Machine-learning estimates, not calculations

| crystal | symmetry | system | theory | remark | E(4-/2-) - E_VBM [eV] |
|---|---|---|---|---|---|
| monoclinic HfO2 | P2_1/c, no. 14 | Na(Hf)-Cu(i) pair | ML-estimated hybrid DFT (HSE06) | shallow levels aren't counted | 5.53 |